Output of a DFT surrogate:

Calculations on Be5Al2S8 in I-4m2 (at 300 K) with ML-DFT-r2SCAN yield a κ$_{lat}$ without phonon-isotope scattering of 33 W m⁻¹ K⁻¹.